Properties predicted by machine learning for materials that may not exist (not calculations):

Formula  Space group  Theory  Result
Ni2Co3Ag2  C2/m, No. 12  ML-r²SCAN  ΔH_f (incl. SOC) 0.2 eV per atom
KInO2  R-3m, No. 166  ML-r²SCAN  hole effective mass in the ab plane 2.2 m_e
Co5S7  C2/m, No. 12  ML-r²SCAN  interband imaginary permittivity ε″ at 3 eV 11
Ga4AlC2  Pnnm, No. 58  ML-r²SCAN  Pugh's ductility index (B/G) 1.4